interface between a-Al0.6Zr0.4O1.7 and InAlAs2 by ML-r²SCAN with hybrid band edges (remark: a learned potential made the glass; this method failed a lab check) -> conduction-edge offset (barrier for electrons) 1.8 eV
interface between a-Ga2O3 and 4H-SiC by ML-r²SCAN with hybrid band edges (remark: a learned potential made the glass; this method failed a lab check) -> conduction-edge offset (barrier for electrons) -1.1 eV
interface between a-Al0.9Lu0.1O1.5 and GaSb by ML-r²SCAN with hybrid band edges (remark: a learned potential made the glass; this method failed a lab check) -> conduction-edge offset (barrier for electrons) 2.4 eV
interface between a-Be0.8Ta0.2O1.11P0.12 and GaN by ML-r²SCAN with hybrid band edges (remark: a learned potential made the glass; this method failed a lab check) -> conduction-edge offset (barrier for electrons) 2.2 eV
amorphous Nb0.7Si0.3O2.35 on GaN by ML-r²SCAN with hybrid band edges (remark: a learned potential made the glass; this method failed a lab check) -> conduction-edge offset (barrier for electrons) 1.0 eV
amorphous BDyO3 on InP by ML-r²SCAN with hybrid band edges (remark: a learned potential made the glass; this method failed a lab check; 4f levels left out) -> conduction-edge offset (barrier for electrons) 3.4 eV
interface between a-Mg0.9Hf0.1O1.1 and 4H-SiC by ML-r²SCAN with hybrid band edges (remark: a learned potential made the glass; this method failed a lab check) -> conduction-edge offset (barrier for electrons) 0.0 eV
interface between a-Ga0.9Si0.1O0.94N0.4 and WSe2 monolayer by ML-r²SCAN with hybrid band edges (remark: a learned potential made the glass; this method failed a lab check) -> conduction-edge offset (barrier for electrons) -0.4 eV
interface between a-Tb2Zn2O5 and GaN by ML-r²SCAN with hybrid band edges (remark: a learned potential made the glass; this method failed a lab check; 4f levels left out) -> conduction-edge offset (barrier for electrons) 0.3 eV
amorphous Zr0.6P0.4O1.6 on GaN by ML-r²SCAN with hybrid band edges (remark: a learned potential made the glass; this method failed a lab check) -> conduction-edge offset (barrier for electrons) 2.3 eV
amorphous Sc0.7Zr0.3O1.65 on GaN by ML-r²SCAN with hybrid band edges (remark: a learned potential made the glass; this method failed a lab check) -> conduction-edge offset (barrier for electrons) 1.6 eV
amorphous Sc0.7Sr0.3O1.35 on GaN by ML-r²SCAN with hybrid band edges (remark: a learned potential made the glass; this method failed a lab check) -> conduction-edge offset (barrier for electrons) 1.8 eV
interface between a-Ta0.7Lu0.3O2.2 and Ge7Sn by ML-r²SCAN with hybrid band edges (remark: a learned potential made the glass; this method failed a lab check) -> conduction-edge offset (barrier for electrons) 2.4 eV
amorphous NdAlO3 on Si by ML-r²SCAN with hybrid band edges (remark: a learned potential made the glass; this method failed a lab check; 4f levels left out) -> conduction-edge offset (barrier for electrons) 1.8 eV
interface between a-Mg0.6Al0.4O1.2 and GaSb by ML-r²SCAN with hybrid band edges (remark: a learned potential made the glass; this method failed a lab check) -> conduction-edge offset (barrier for electrons) 2.1 eV
amorphous Si0.7Ge0.3O2 on GaN by ML-r²SCAN with hybrid band edges (remark: a learned potential made the glass; this method failed a lab check) -> conduction-edge offset (barrier for electrons) 2.7 eV
interface between a-Hf0.7Si0.3O2 and Ge by ML-r²SCAN with hybrid band edges (remark: a learned potential made the glass; this method failed a lab check) -> conduction-edge offset (barrier for electrons) 3.1 eV
amorphous Ti0.5Sm0.5O1.27N0.32 on GaN by ML-r²SCAN with hybrid band edges (remark: a learned potential made the glass; this method failed a lab check; 4f levels left out) -> conduction-edge offset (barrier for electrons) 0.8 eV
interface between a-Ba0.7Zr0.3O1.3 and 4H-SiC by ML-r²SCAN with hybrid band edges (remark: a learned potential made the glass; this method failed a lab check) -> conduction-edge offset (barrier for electrons) -0.1 eV
interface between a-Si0.8Hf0.2O1.71N0.19 and WSe2 monolayer by ML-r²SCAN with hybrid band edges (remark: a learned potential made the glass; this method failed a lab check) -> conduction-edge offset (barrier for electrons) 2.0 eV
interface between a-Y0.8Ta0.2O1.7 and 4H-SiC by ML-r²SCAN with hybrid band edges (remark: a learned potential made the glass; this method failed a lab check) -> conduction-edge offset (barrier for electrons) 0.2 eV
interface between a-P2Si2O9 and WS2 monolayer by ML-r²SCAN with hybrid band edges (remark: a learned potential made the glass; this method failed a lab check) -> conduction-edge offset (barrier for electrons) 2.6 eV
amorphous TaScO4 on Ge7Sn by ML-r²SCAN with hybrid band edges (remark: a learned potential made the glass; this method failed a lab check) -> conduction-edge offset (barrier for electrons) 2.6 eV
interface between a-Er0.5Si0.5O1.27N0.32 and GaN by ML-r²SCAN with hybrid band edges (remark: a learned potential made the glass; this method failed a lab check; 4f levels left out) -> conduction-edge offset (barrier for electrons) 2.4 eV